Estimates, from a fitted model

# ML-estimated direct gap [eV]
Ge<sub>0.93</sub>Sn<sub>0.07</sub> | 0.61
Ge3P4 | 1.31
Ru<sub>0.001</sub>MoSe<sub>1.999</sub> | 1.48